* Pm-3m NbO(100) on I41/amd NbBO4(110): ML-r²SCAN+rVV10 with HSE06 band edges (remark: this method failed a lab check) Schottky barrier height for electrons 0.58 eV
* ZnTiO$_3$(0001) contacted by Nb$_3$Si$_2$(111): ML-r²SCAN+rVV10 with HSE06 band edges (remark: this method failed a lab check) Schottky barrier height for electrons 0.95 eV
* CaCO$_3$(0001) contacted by MgCu$_2$(100): ML-r²SCAN+rVV10 with HSE06 band edges (remark: this method failed a lab check) Schottky barrier height for electrons 2.46 eV
* LaInO$_3$(110) contacted by Ti(10-10): ML-r²SCAN+rVV10 with HSE06 band edges (remark: this method failed a lab check) Schottky barrier height for electrons 0.72 eV